Throughout this document, values are a machine-learned model's estimates of what the named functional would produce, not calculations or measurements. Some random noise has been added.

Method: surrogate r2SCAN; property: minimum segregation energy (interface minus semiconductor interior, at the most favourable site); structure: interstitial B at the interface of Nb3Ge on Si(001) (remark: an idealized interface); value: -3.8 eV.
Evaluating the defect-defect binding energy for the nearest-neighbour configuration of one Li atom in an interstitial position and interstitial Mo in rutile GeO2 (remark: all defects neutral) with surrogate HSE06 gives 0.3 eV.
The neutral complex binding energy for a complex of Ni substituting for B and an interstitial Hf atom at nearest-neighbour separation in BN (F-43m), according to surrogate HSE06, is about 4.9 eV.
System: Au(001) on RuSi(110) (caesium chloride structure) with 2/3 ML of B where the two meet (remark: not checked against measurements); functional: surrogate r2SCAN; relaxed separation energy per unit area: 1.9 J/m².
The surrogate r2SCAN relaxed interfacial work of separation for an overlayer of Tl(0001) on O-ended delafossite-type PtCoO2(0001) with 5.6e14 O atoms per square centimetre at the buried interface (remark: not checked against measurements) is about 1.3 J/m².
The short answer is that the surrogate r2SCAN interfacial segregation energy for one Mo atom in an interstitial position at the interface of Ca (fcc) on SiGe(001) (remark: an idealized interface) is about -0.9 eV.
In the surrogate HSE06 description of the nearest-neighbour configuration of Ni substituting for Ca and the Pt_i defect in fluorite CaF2, the binding energy (drop in energy from two distant neutral defects to one neutral pair) is about 3.8 eV.
Surrogate HSE06 puts the vacancy-dopant cluster binding energy (amount by which the neutral cluster lies below all its isolated neutral parts) for the vacancy-dopant cluster Bi3SeV in germanium at 7.0 eV.
The surrogate r2SCAN number for the interface segregation energy (lowest-energy interface site minus semiconductor bulk site) of the Y3Ge5/Si(111) interface with one Zn atom in an interstitial position (remark: an idealized interface) is -0.6 eV.
In this work, the binding energy of the added interstitial for the defect in silicon made by adding the Zn_i defect to the Se2V cluster (remark: all defects neutral) at the surrogate HSE06 level is 3.57 eV.
In surrogate HSE06, the neutral-state binding energy associated with monolayer MoTe2 with the Li adatom sitting right next to an adsorbed N atom is 1.7 eV.
If surrogate HSE06 is used for a complex of one vacancy and three Se on adjoining lattice sites in germanium with interstitial H attached, the resulting capture energy (drop in energy on adding one neutral interstitial to the neutral cluster) is 2.0 eV.
With the surrogate HSE06 functional, the defect-pair binding energy (all species neutral, positive for attraction) for substitutional C on the Ge site immediately neighbouring Se on the Si sublattice in SiGe, ordered as zinc blende (the real alloy is random) works out to 1.08 eV.
Result for substitutional Ge on the Ga site with one Cl atom in place of a host As atom as its nearest neighbour in InGaAs2, surrogate HSE06 level, neutral-pair binding energy: 0.4 eV.
[surrogate HSE06] The complex binding energy (sum of the two neutral formation energies minus that of the neutral pair) for SnO2 (P42/mnm) with the Na_Sn substitutional defect sitting right next to B occupying one Sn site is 2.0 eV.
For an extra Ti atom between lattice sites at the interface that SiGe(001) forms with YSn3 (remark: an idealized interface), the dopant segregation energy (best interface site relative to the semiconductor interior, negative if the interface is preferred) expected from surrogate r2SCAN is -1.1 eV.
In this work, the relaxed film-substrate work of separation for the Pt(001)/LiTaO3(10-10) (lithium niobate structure) interface after the addition of 6.4e14 F atoms per square centimetre (remark: this method failed a lab check: a work of adhesion's change between two substrates) at the surrogate r2SCAN+rVV10 level is 1.4 J/m2.
